Rough figures, taken from calculations and perturbed at random.

The approximate r2SCAN relative energy (As site in the 2nd atomic layer of AlAs vs. main interface site) for phosphorus occupying the arsenic site at the boundary between the AlAs layer and the underlying GaAs(001) (areal density 1.56 × 10¹⁴ cm⁻²) is about 0.0 eV.
The entry for Ge on Si's site next to P on Si's site in beta-Si3N4 (P63/m) records the approximate r2SCAN metastable (0/+) charge transition level above the VBM as about 3.95 eV.
Note that the approximate r2SCAN (VASP, relaxed, k points: 4) segregation energy relative to the bulk for the As-doped a-Ti₀.₆₂(Si,Ge)0.38/Si₀.₅Ge₀.₅ contact stack (sample 1, dopant substituted for Ge at site 7 of the amorphous film, local environment of 8 Ti and 1 Si) is -1.53 eV.
The max. ETS over solute jumps for migration of the N_O–V_O pair in yttrium sesquioxide (Y₂O₃) (Ia-3, bixbyite, +1 charge state), according to approximate HSE06, is 1.77 eV.
Approximate HSE06 (VASP, on a learned potential's structure, mesh ang: 19) predicts the segregation energy per defect for the W Σ7(123) GB with interstitial H at site 2 to be about -0.53 eV.
The segregation energy relative to bulk germanium that approximate HSE06 assigns to an interstitial sodium impurity at the film-substrate interface of Si₀.₅Ge₀.₅ on Ge(001) (areal density 1.55 × 10¹⁴ cm⁻²) (remark: the alloy is an ordered stand-in) is -0.01 eV.
The approximate HSE06 result for the binding energy Eb (energy cost of separating the pair) for neutral defects of a scandium–zirconium defect pair (Sc_Hf–Zr_Hf) in ferroelectric orthorhombic hafnium(IV) oxide is about 0.2 eV.
The short answer is that the approximate dielectric-dependent hybrid + SOC VBO (SrSnO₃ relative to KNbO₃) for the strontium stannate/potassium niobate heterojunction (substrate: SrSnO₃(001)) is about -0.69 eV.
Result for Te_Ge or Te_Si at the Si₀.₅Ge₀.₅/Si(111) interface (areal density 1.95 × 10¹⁴ cm⁻²) (remark: the alloy is an ordered stand-in), approximate HSE06 level, bulk-to-interface segregation energy ΔE_seg (Si₀.₅Ge₀.₅ bulk reference): about -0.1 eV.
Within the approximate r2SCAN approximation, the free energy change per solute atom on segregation from the bulk to grain boundaries for the Co(In) alloy at 800 K takes the value -0.69 eV.
